Machine-learning estimates, not calculations

[ML-estimated HSE06] wurtzite AlN, Ge on Al's site next to P on Al's site (remark: shallow levels aren't counted): +3/+1 thermodynamic level below the CBM = 2.4 eV
[ML-HSE06] corundum (Al2O3), K on the Al sublattice as a nearest neighbour of the Cu interstitial (remark: shallow levels aren't counted): transition level below conduction band (-1/-3) = 0.25 eV
[ML-HSE06] monoclinic HfO2, complex of substitutional Be on the Hf sublattice and a Be interstitial (remark: shallow levels aren't counted): charge transition level (0/-2) below the conduction band minimum = 0.64 eV
[ML-predicted HSE06] beta-Ga2O3, single C atom replacing Ga directly beside N on the O sublattice (remark: shallow levels aren't counted): +4/+2 level below the conduction band minimum = 2.86 eV